- trigonal TlMnP3S6 [P31c]: ML-r2SCAN and PBEsol+U optical permittivity ε_opt 6.23
- KLuNb2O7 [Amm2]: ML-r2SCAN meta-GGA r2SCAN-calculated ε_inf 4.26
- monoclinic LaCO [C2/m]: ML-r2SCAN meta-GGA optical permittivity ε_opt 4.21
- BaTlCd2SiF11 [R-3]: ML-r2SCAN meta-GGA optical permittivity ε_opt 2.51
- KRbTeO3 [I-42m]: ML-r2SCANh optical permittivity ε_opt 2.63
- tetragonal KAg2AsO4 [I-42m]: ML-r2SCAN meta-GGA optical permittivity ε_opt 3.75
- tetragonal SrCu2SiS4 [I-42m]: ML-HSE06 hybrid DFT optical permittivity ε_opt 5.57
- cubic Ca3AsI3 [Pm-3m]: ML-HSE06 hybrid DFT optical permittivity ε_opt 4.77
- tetragonal Sr4P2Te [I-42d]: ML-r2SCAN and r2SCAN+rVV10 optical permittivity ε_opt 7.00
- CsGe2Au2IBr6 [P21/m]: ML-r2SCAN meta-GGA r2SCAN-calculated ε_inf 4.34
- Ca5La3NpP3N13 [P1]: ML-HSE06 hybrid DFT optical permittivity ε_opt 5.63
- triclinic BaMgGeO4 [P-1]: ML-r2SCAN meta-GGA optical permittivity ε_opt 2.94
- ZnNiSbN3 [P21/m]: ML-r2SCAN meta-GGA r2SCAN-calculated ε_inf 9.3
- orthorhombic FrFe3(SO4)2(OH)6 [Ibam]: ML-HSE06 hybrid DFT optical permittivity ε_opt 3.10
- orthorhombic barium yttrium silver selenide (BaYAgSe3) [Cmcm]: ML-HSE06 hybrid DFT optical permittivity ε_opt 6.33
- monoclinic CaMgGa2Cu3O8 [P21]: ML-HSE06 hybrid DFT optical permittivity ε_opt 3.92
- GeS2F12 [Pnnm]: ML-HSE06 hybrid DFT optical permittivity ε_opt 1.97
- orthorhombic CsSeSbO6 [Imma]: ML-r2SCAN meta-GGA r2SCAN-calculated ε_inf 4.04
- As3P3N10 [P21/m]: ML-HSE06 hybrid DFT optical permittivity ε_opt 4.29
- triclinic Sc4Te3SeO12F4 [P-1]: ML-r2SCAN meta-GGA optical permittivity ε_opt 3.57
- rhombohedral neodymium yttrium aluminum oxide (Nd3Y3Al2O12) [R-3]: ML-r2SCAN meta-GGA r2SCAN-calculated ε_inf 4.11
- Ba7CaH2WO12 [P-1]: ML-r2SCAN+rVV10 and HSE06 optical permittivity ε_opt 3.63
- triclinic InAsO4·H2O [P-1]: ML-r2SCAN meta-GGA optical permittivity ε_opt 3.09
- cubic Mn(NO3)2 [Pa-3]: ML-r2SCAN+U and HSE06 optical permittivity ε_opt 2.54
- triclinic KV3Cu3SbBrF21 [P-1]: ML-HSE06 hybrid DFT optical permittivity ε_opt 2.69
- TlMnAlO5 [P1]: ML-r2SCAN+U and HSE06 optical permittivity ε_opt 5.21
- tetragonal lithium praseodymium fluoride (LiPrF4) [I41/a]: ML-r2SCAN meta-GGA r2SCAN-calculated ε_inf 2.33
- orthorhombic Mg2SiSe4 [Aem2]: ML-HSE06 hybrid DFT optical permittivity ε_opt 5.12
- rhombohedral thallium magnesium palladium oxide (Tl2Mg3PdO8) [R-3m]: ML-HSE06 hybrid DFT optical permittivity ε_opt 4.71
- BaThO2(CN2) [Cm]: ML-PBE0 optical permittivity ε_opt 3.53
- FeRh15O24 [R3]: ML-HSE06, on the structure from r2SCAN+U optical permittivity ε_opt 8.4
- orthorhombic strontium thulium indium oxide (SrTmInO4) [Pmc21]: ML-r2SCAN meta-GGA optical permittivity ε_opt 3.96